Learned estimates of DFT results for possibly hypothetical materials (not calculations).

formula, space group, theory, remark, theoretical minimum κ_L [W m-1 K-1]
Ho3Zn4, R-3, ML-r2SCAN, "probably metallic, and in good metals electrons carry most of the heat", 0.525
CuAg3Mn4, I4/mmm, ML-r2SCAN, "probably metallic, and in good metals electrons carry most of the heat", 0.754